# A fitted model's guesses (not first-principles results)

* melt-quenched amorphous HfO2-SrO-Al2O3 (27.1 mol% SrO and 13 mol% Al2O3, balance HfO2): ML-r2SCAN+rVV10 (remark: a learned potential made the glass) energy of formation from the elements -3.55 eV per atom
* a-Hf0.9Mg0.1O1.16N0.5/GaN heterojunction: ML-r2SCAN with hybrid band edges (remark: a learned potential made the glass; this method failed a lab check) barrier height for electrons going from GaN to Hf0.9Mg0.1O1.16N0.5 1.13 eV
* Cs2Ti2TeW4O14 (Amm2): ML-r2SCAN+U formation energy from the elements -2.35 eV per atom
* melt-quenched amorphous Nb2O5-Ta2O5-TeO2-ZnO (23.6 mol% TeO2, 18.9 mol% ZnO and 12.6 mol% Ta2O5, balance Nb2O5): ML-r2SCAN (remark: a learned potential made the glass) dielectric constant κ (static) 22.3
* melt-quenched amorphous As12Sb7Se20Te61: ML-r2SCAN with HSE06's shift (remark: a learned potential made the glass; this method failed a lab check) estimated Tauc bandgap Eg 0.65 eV
* Dy2SiSe2O6 (I4/mmm): ML-r2SCAN and PBEsol electronic contribution to the dielectric constant 5.31
* amorphous Ti0.8Sc0.2O1.9 on GaN: ML-r2SCAN with hybrid band edges (remark: a learned potential made the glass; this method failed a lab check) barrier height for electrons going from GaN to Ti0.8Sc0.2O1.9 0.74 eV
* ZrSnSe3 (Pnma), Se_Sn defect, growth conditions giving the lowest defect formation energy: ML-r2SCAN+rVV10 with HSE06 band edges (remark: further charges may be stable) energy of defect formation with the Fermi level at the gap centre 1.58 eV